Estimates, from a fitted model

For each compound: ML-estimated volume per atom V₀ [Å³]; ML-estimated linear thermal expansion coefficient [10⁻⁶/K]; ML-estimated melting point [K]; ML-estimated characteristic Debye temperature [K]
calcium gadolinium oxide (CaGdO3), 14.40 11.2 2100 401
Nb0.2Eu0.8, 39.5 25.0 1100 133
SnSe0.4S1.6, 23.4 11.5 970 217
potassium manganese zinc oxide (K2Mn3ZnO8), 13.20 12.7 1400 414
cesium palladium vanadium oxide (Cs2Pd3V4O14), 16.84 14.4 1200 252
BaSMoO5F2, 14.80 18.5 890 262
Si7H4Cl4FFeO, 18.72 19.6 570 264
Ca2La0.8Nd0.2NbCe0.018O6.036, 13.74 9.8 2300 461
GdPrO3, 15.10 10.1 2400 388
CuN4O4Br2, 18.04 27.9 360 177
Er7Fe2Te2, 24.9 12.5 1500 198
Mn3As2H24S8O12, 11.69 21.0 540 298
YRe2BC, 13.73 6.2 2400 358
calcium nickel titanium oxide (CaNi3Ti4O12), 10.07 10.2 1900 658
P4/mbm Cu2ReB2, 10.09 9.4 1600 412
Ba2SiS2Se2, 28.2 15.9 1500 206
monoclinic potassium lithium iridium oxide (K3LiIrO4) (No. 15), 16.34 23.1 1100 272
Pr4Se3NCl3, 24.7 14.4 1400 227
Nd2AsH6AuS2O2, 13.99 15.7 890 257
titanium cobalt tantalum oxide (Ti0.1Co0.9Ta2O6), 11.36 5.9 2000 472
Li3HoP2O8, 11.01 12.4 1400 523
GeW2C10Cl2O10, 18.60 11.5 800 224
cesium thallium titanium chloride (Cs2.55Tl0.45Ti2Cl9), 29.6 30.9 810 163
P21/c Al2Zn3Br8, 30.2 27.3 490 138
rubidium bismuth oxide (Rb2BiO3), 20.8 22.2 1000 200
Y5Ti3N8, 12.42 9.7 2600 649
lanthanum nickel boride (La3Ni13B2), 13.62 11.7 1600 367
lanthanum yttrium hydride (La0.94Y0.06H3), 11.09 15.0 1300 393
Zr-Al-Sn compound Zr3Al4Sn6, 21.1 12.8 1400 322
BN2.82Hg0.18Cl2, 18.13 28.9 400 187
KZr2As3O12, 15.85 6.2 1700 389
Sr3NbGa3Ge2O14, 13.58 8.6 1700 419